# ML estimates for possibly hypothetical materials

At the ML-r2SCAN+rVV10 with HSE06 band edges level, rhombohedral indium monoselenide (0001) covered by cubic YMg(100) (remark: this method failed a lab check) shows an electron Schottky barrier of 0.80 eV.
At the ML-DFT-r2SCAN level, CsLiPuSe₃ [Cmcm] shows an ion-clamped dielectric constant (r²SCAN) of 6.32.
At the ML-DFT-HSE06 level, the Sr₁₂La₃ScBi₁₂ (100) surface [P2₁3] (from the bulk band edges) shows an ionisation energy of 3.67 eV.
At the ML model of a dielectric-dependent hybrid + SOC level, the lead titanate/yttrium scandate interface on a (001) LSAT substrate (remark: this method failed a lab check) shows a conduction band offset of the second layer with respect to the first layer of 3.35 eV.
At the ML-r2SCAN+rVV10 level, amorphous Zn₂₅.₉Ca₉.₉B₆.₆Ga₄.₇O₅₂.₈ (remark: a learned potential made the glass) shows a modulus of elasticity of 79 GPa.
According to ML-DFT-r2SCAN, the (01-12) surface of Th2Mn2Cu15 [R-3m] has an E_surf of 1.58 J/m2.
According to ML-r2SCAN+rVV10 with HSE06 band edges, ML germanium monosulfide/aluminum(111) (remark: this method failed a lab check) has an electron Schottky barrier of 0.90 eV.
According to ML-r2SCAN+U+rVV10, the (0001) surface of HfV(BO3)2 [R-3] has an ionisation energy of 3.85 eV.
According to ML-DFT-r2SCAN, amorphous Si₂₈.₅Al₄.₁B₁.₇O₆₅.₇ (remark: a learned potential made the glass) has a zero-frequency dielectric constant of 4.00.
At the ML-DFT-r2SCAN level, a neutral Zr vacancy in Zr6In2C [Fm-3m] (Zr-rich) shows a defect formation energy of 1.78 eV.
According to ML-r2SCAN with HSE06 band edges, a vacant Cd site in Cd₃TeSe₂ [Fdd2] (in the growth that favours it most) (remark: further charges may be stable) has a formation energy (E_F = E_g/2) of 1.69 eV.
At the ML-DFT-r2SCAN level, the (111) surface of Be3Si3Ag6Se4S8 [P1] shows an ionisation energy of 5.76 eV.
According to ML-DFT-r2SCAN, the SrBeBr₂F₂ (100) surface [P4mm] has an E_surf of 0.29 J/m2.
According to ML-DFT-r2SCAN, an amorphous SiO₂/HfO₂ stack with an oxide layer whose cations are 75% thulium and 25% holmium (remark: a learned potential made the glass; this method failed a lab check; the HfO2 is largely crystalline) has a V_th shift of -0.269 V.
According to ML-RPBE, the Al₉GaFe₁₀Co₄ (001) surface [C2/m] has a DFT (RPBE) adsorption energy for O* of -0.63 eV.
According to ML-DFT-HSE06, LiVRuSn [F4̄3m] has an estimated E_g of 0.87 eV.
At the ML-r2SCAN with HSE06's shift level, amorphous Ga₁₈.₂Zr₁₁.₃Si₆.₉O₆₃.₆ (remark: a learned potential made the glass; this method failed a lab check) shows an estimated Tauc band gap of 5.06 eV.
According to ML-DFT-r2SCAN, Ba₆Na₂Al₄Ag₂Au [Amm2] has a plasma frequency ω_p of 2.01 eV.
At the ML-DFT-HSE06 level, Zr on Y's site in Y2Si2O7 [P21/c] (remark: further charges may be stable) shows an ε(+/0) − E_v of 5.26 eV.
At the ML-r2SCAN+rVV10 level, amorphous Ta53Zr20Y20Te7 oxide (remark: a learned potential made the glass) shows a modulus of elasticity of 100 GPa.
At the ML-r2SCAN+U level, Mg₅MnV₂O₈ [I2₁2₁2₁] shows a formation energy of -2.69 eV atom⁻¹.
According to ML-DFT-r2SCAN, a neutral N vacancy in Zr5Nb3N8 [Im-3m] (N-rich) has a defect formation energy of 0.84 eV.
At the ML-r2SCAN+rVV10 level, Mg₃Mn₆Cd₃BTe₁₃ [P3] shows a shear modulus of 11.9 GPa.
According to ML-r2SCAN+rVV10, without spin-orbit coupling, averaged at 300 K, over all directions, NaAg₂PO₄ [I4̄2m] has an average hole effective mass of 1.49 m0.